Predictions of a model fitted to DFT for materials that may not exist.

Task: estimate the ML-r2SCAN meta-GGA result for CaYPdAg (Amm2).
Answer: elastic constant (C44) 24.2 GPa

Q: What does ML-r²SCAN with spin–orbit coupling give for C13H15BrWO3 (P-1)?
A: The valence spin splitting coefficient α is 0.0000 eV Å.

Q: What does ML-r²SCAN+U give for Tl3NiF6 (P21/c)?
A: The Curie Weiss temperature is -2 K.

Q: What does ML-r²SCAN+rVV10 give for CsSmTe4 (P4/nbm) (temperature: 300 K)?
A: The median speed (heat carriers) is 1.57 km/s.

Task: estimate the ML-HSE06 hybrid DFT result for Bi4VO8Br (Pbcn).
Answer: estimated band gap with spin-orbit coupling 3.05 eV

Q: What does ML-r2SCAN meta-GGA give for BaGaAlSe4 (C2)?
A: The size of hydrostatic d is 2.26 pC/N.

Task: estimate the ML-r2SCAN meta-GGA result for YAl16Cr8PPd3 (Pmm2).
Answer: absorption of a small sphere in water (400 to 700 nm) 12.1 μm²/μm³

Q: What does ML-r2SCAN meta-GGA give for BaSc4Mo2P3C10 (P-3m1)?
A: The density is 4.47 g/cm³.

Q: What does ML-r²SCAN+rVV10 shifted to the HSE06 gap give for LiPaSb2Te6 (R3)?
A: The refractive index at long wavelengths is 3.76.

Task: estimate the ML-r2SCAN meta-GGA result for Ba2Zn3GaGe4 (P-4m2).
Answer: reflectance (450 nm) 56.1 %

Task: estimate the ML-r2SCAN meta-GGA result for KAuF4 (Immm).
Answer: reflectance below the gap 0.0453

Q: What does ML-HSE06 with spin–orbit coupling give for the GaSb0.4375As0.5625–MgSe0.125S0.875 heterointerface, pseudomorphic on Ge(110)?
A: The estimated first layer's gap is 0.77 eV.

Q: What does ML-r²SCAN shifted to the HSE06 gap give for BaNa2NiF8 (P-1)?
A: The direct absorption at 589 nm is 0.0 per μm.

Q: What does ML-r2SCAN meta-GGA give for Ti2Sn28P7C14S10 (P-6m2)?
A: The width of hyperbolic range is 0.206 eV.

Q: What does ML-r²SCAN+rVV10 give for BaSrSiSe4 (C2/m)?
A: The hole density of states mass is 1.73 m_e.

Task: estimate the ML-r2SCAN meta-GGA result for the (10-12) surface of VTe (P63/mmc).
Answer: estimated gap at face 0.47 eV

Task: estimate the ML-r2SCAN meta-GGA result for TaFePd14 (P4/mmm).
Answer: rms Fermi velocity 3.51 ×10⁵ m/s

Q: What does ML-r2SCAN meta-GGA give for Mn2GeS4 (Pnma)?
A: The estimated gap slope with log volume is 3.15 eV.

Q: What does ML-r2SCAN meta-GGA give for BaIrSn3 (I4mm)?
A: The states at Fermi level with spin-orbit coupling is 0.382 per eV per atom.

Task: estimate the ML-r²SCAN+U shifted to the HSE06 gap result for Cd2ZnF6 (P4_2/mnm).
Answer: refractive index at 589 nm (across c) 1.51

Q: What does ML-r²SCAN+U give for ZnVF5 (P2_1/c)?
A: The net moment is 0.151 μB per atom.

Q: What does ML-r2SCAN meta-GGA give for Ta2Au2In3 (Cmcm)?
A: The width of hyperbolic range is 0.000 eV.

Task: estimate the ML-r2SCAN meta-GGA result for AgHo2Tl3S5 (Cmcm).
Answer: vibrational free energy (298 K) -55 meV/atom

Q: What does ML-r2SCAN meta-GGA give for La2ScNi3 (P4/mmm)?
A: The interband ε2 (2 eV) is 19.5.